ML-DFT-r2SCAN predicts that orthorhombic Sr3Au4Ge4 (Immm, no. 71) has a K_0 of 69 GPa.